These calculated values have been blurred a little, so none is exact

Within approximate HSE06, the nearest-neighbour configuration of one F atom in place of a host O atom and one Mg atom in place of a host Al atom in θ-Al2O3 [C2/m] is found to have a thermodynamic 0/-2 level above the valence band of 6.38 eV. Within approximate HSE06, a nearest-neighbor pair of substitutional Sr on the Hf sublattice and substitutional Mg on the Hf sublattice in polar orthorhombic HfO2 (remark: the host may rearrange around Mg_Hf–Sr_Hf(-2)) is found to have a binding energy for Mg_Hf(-2) + Sr_Hf(0) → Mg_Hf–Sr_Hf(-2) of 1.03 eV. Within approximate HSE06, substitutional As on the Si site with P occupying one Si site as its nearest neighbour in diamond cubic Si [Fd-3m] is found to have a pair binding energy (As_Si(+1) + P_Si(+1) + e⁻ → As_Si–P_Si(+1)) of -0.34 eV. The N_As substitutional defect and one Se atom in place of a host As atom on neighbouring sites in zinc-blende GaAs [F-43m] was studied in approximate HSE06, where its binding energy in the neutral charge state equals -0.25 eV. Within approximate HSE06, a Cl_C substitution next to gallium in place of one silicon atom in 4H-SiC is found to have a fixed-charge binding energy (q = -2) of 0.59 eV. P migration by the interstitial mechanism in Cu2O [Pn-3m] (cuprite, charge +1) was studied in approximate r2SCAN (remark: At the highest saddle the closed shell isn't the lowest electronic state), where its migration barrier (in all three dimensions) equals 1.5 eV.